These calculated values have been blurred a little, so none is exact

Calculations on vacancy-assisted diffusion of substitutional In on Sc sites in Sc2O3 (scandium oxide) (#206) (bixbyite, 3- charge state) with approximate r²SCAN yield a migration barrier (in all three dimensions) of 1.94 eV.

With approximate HSE06, we obtain for Ta on the Hf site adjacent to an O vacancy in HfZrO4 (HZO) (#7) (an ordered alloy) (remark: some electrons of Ta_Hf–v_O(-5) may be the host's own; Ta_Hf–v_O(-5) may not be converged; some electrons of Ta_Hf(-4) may be the host's own) a binding energy (positive if they attract) (Fermi level at the conduction band's bottom) of 0.38 eV.

With approximate HSE06, we obtain for Y on the Ti site adjacent to Y on the Ti site in anatase (titanium dioxide) (remark: the host may rearrange around Y_Ti–Y_Ti(+1); the host may rearrange around Y_Ti(+1)) a binding energy (positive if they attract) (Y_Ti(0) + Y_Ti(+1) → Y_Ti–Y_Ti(+1)) of 0 eV.

With approximate HSE06, we obtain for Hf on the In site adjacent to a Ga vacancy in InGaZnO4 (IGZO) (#10) (an ordered alloy) (remark: the host may rearrange around Hf_In–v_Ga(+1); Hf_In–v_Ga can rearrange into a lower defect) a transition level above valence band (+1/-1) of 1.26 eV.

With approximate HSE06, we obtain for Cl on O's site next to Si on Al's site in alpha-Al2O3 (R-3c) (remark: Cl_O–Si_Al(-2) has rearranged away from the named sites; the host may rearrange around Cl_O–Si_Al(-2); the host may rearrange around Cl_O(-1)) a binding energy (positive if they attract) (Cl_O(-1) + Si_Al(-1) → Cl_O–Si_Al(-2)) of 2.32 eV.

With approximate r²SCAN, we obtain for vacancy-assisted diffusion of substitutional In on Zr sites in ZrO2 (zirconia) (#14) (monoclinic, 5- charge state) (remark: The guest and the vacancy have formal charges of one sign, so they may repel, and be kept together only by the definition) a migration barrier (along [0 0 1]) of 1.67 eV.

With approximate HSE06, we obtain for C on the O site adjacent to Zn on the In site in c-indium oxide a binding energy (positive if they attract) (between neutral defects) of 3.63 eV.

With approximate r²SCAN, we obtain for vacancy-assisted diffusion of substitutional As on Si sites in SiC (silicon carbide) (#186) (4H, 2- charge state, unpaired electrons: 1) a migration barrier (within the (0 0 1) plane) of 3.19 eV.

With approximate HSE06, we obtain for Si on the Y site adjacent to Si on the Y site in cubic yttrium oxide (#206) a binding energy (positive if they attract) (Si_Y(+1) + Si_Y(+1) → Si_Y–Si_Y(+2)) of 0.22 eV.

Calculations on vacancy-assisted diffusion of substitutional W on Ta sites in TaN (tantalum nitride) (#187) (WC-type) with approximate r²SCAN yield a migration barrier (along [0 0 1]) of 3.53 eV.

Calculations on a vacancy of Al next to a vacancy of O in rhombohedral LaAlO3 (R-3c) with approximate HSE06 yield a binding energy (positive if they attract) (v_Al(-3) + v_O(+1) → v_Al–v_O(-2)) of 0.78 eV.

With approximate HSE06, we obtain for Be on the Al site adjacent to Be on the Al site in zinc-blende aluminum arsenide (#216) a binding energy (positive if they attract) (between neutral defects) of 0.19 eV.

Calculations on an O interstitial adjacent to an O interstitial in diamond cubic silicon with approximate HSE06 yield a binding energy (positive if they attract) (Fermi level at mid-gap) of 0.37 eV.

With approximate r²SCAN, we obtain for O_i migration in YF3 (yttrium fluoride) (#62) (orthorhombic, neutral charge state) a migration barrier (in all three dimensions) of 0.91 eV.

With approximate HSE06, we obtain for Mn_i migration in Ge (germanium) (#227) (diamond-cubic, 2+ charge state, unpaired electrons: 5) a migration barrier (in all three dimensions) of 0.64 eV.

Calculations on C on the O site adjacent to C on the Si site in alpha-quartz silica with approximate HSE06 (remark: C_O–C_Si(-2) has rearranged away from the named sites) yield a transition level above valence band (0/-2) of 5.77 eV.